germanium [#194], H interstitial (H_i) / ML-r2SCAN with HSE06 band edges (remark: further charges may be stable) / (+/0) level relative to the valence band maximum 0.3 eV
Al2CaBa2P4 [#12], La substituting for Ba (La_Ba) / ML-r2SCAN+rVV10 with HSE06 band edges (remark: further charges may be stable) / (+/0) level relative to the valence band maximum 1.0 eV
trisodium orthovanadate [#62], native Na interstitial (Na_i) / ML-HSE06 (remark: further charges may be stable) / (+/0) level relative to the valence band maximum 4.4 eV
thorium nitride iodide [#129], C substituting for N (C_N) / ML-HSE06 (remark: further charges may be stable) / (+/0) level relative to the valence band maximum 1.0 eV
ordered ZnTe0.25Se0.75 [#160], Te on the Zn site (Te_Zn) / ML-HSE06 (remark: further charges may be stable) / (+/0) level relative to the valence band maximum 0.2 eV
In3AsSb2 [#9], F substituting for Sb (F_Sb) / ML-r2SCAN+rVV10 with HSE06 band edges (remark: further charges may be stable) / (+/0) level relative to the valence band maximum 0.2 eV
NaKTe [#62], Nd substituting for Na (Nd_Na) / ML-r2SCAN+rVV10 with HSE06 band edges (remark: further charges may be stable; 4f levels left out) / (+/0) level relative to the valence band maximum 2.8 eV
ordered Sc0.75Al0.25N [#166], Ti substituting for Al (Ti_Al) / ML-r2SCAN with HSE06 band edges (remark: further charges may be stable) / (+/0) level relative to the valence band maximum 1.4 eV
Na3LiPb2O6 [C2/m], interstitial O / ML-r2SCAN with HSE06 band edges (remark: further charges may be stable) / (+/0) level relative to the valence band maximum 1.4 eV
IrHfInO6 [#102], native O interstitial (O_i) / ML-HSE06 (remark: further charges may be stable) / (+/0) level relative to the valence band maximum 0.6 eV
boron nitride [#54], Li interstitial (Li_i) / ML-r2SCAN with HSE06 band edges (remark: further charges may be stable) / (+/0) level relative to the valence band maximum 5.7 eV
Zr8O15H2 [Pmm2], Nb on Zr's site / ML-HSE06 (remark: further charges may be stable) / (+/0) level relative to the valence band maximum 2.5 eV
barium metaantimonate [#162], Sn substituting for Sb (Sn_Sb) / ML-DD-RSH-CAM (remark: further charges may be stable) / (+/0) level relative to the valence band maximum 1.9 eV
Ga3Se4 [#12], F substituting for Se (F_Se) / ML-HSE06 (remark: further charges may be stable) / (+/0) level relative to the valence band maximum 1.2 eV
PbGeO4 [Cmmm], Pb vacancy / ML-r2SCAN with HSE06 band edges (remark: further charges may be stable) / (+/0) level relative to the valence band maximum 1.1 eV
ordered Ga0.125Al0.875P [#8], P on the Ga site (P_Ga) / ML-r2SCAN with HSE06 band edges (remark: further charges may be stable) / (+/0) level relative to the valence band maximum 1.5 eV
Sn2UPbS6 [#148], native U interstitial (U_i) / ML-r2SCAN+rVV10 with HSE06 band edges (remark: further charges may be stable) / (+/0) level relative to the valence band maximum 1.2 eV
Ta4Na2O11 [#167], Mg substituting for Na (Mg_Na) / ML-HSE06 (remark: further charges may be stable) / (+/0) level relative to the valence band maximum 4.8 eV
ordered In0.4Al0.6As [#44], As vacancy (V_As) / ML-DD-RSH-CAM (remark: further charges may be stable) / (+/0) level relative to the valence band maximum 1.1 eV
PbSiS3 [C2/m], Br on S's site / ML-r2SCAN+rVV10 with HSE06 band edges (remark: further charges may be stable) / (+/0) level relative to the valence band maximum 2.2 eV
WSeS [P-6m2], interstitial H / ML-DD-RSH-CAM (remark: further charges may be stable) / (+/0) level relative to the valence band maximum 1.1 eV
zinc metagermanate [#161], Al substituting for Zn (Al_Zn) / ML-HSE06 (remark: further charges may be stable) / (+/0) level relative to the valence band maximum 3.7 eV
Ta3Ba2TlO10 [#123], native O interstitial (O_i) / ML-r2SCAN with HSE06 band edges (remark: further charges may be stable) / (+/0) level relative to the valence band maximum 0.7 eV
zinc pyrovanadate [#15], F substituting for O (F_O) / ML-HSE06 (remark: further charges may be stable) / (+/0) level relative to the valence band maximum 2.3 eV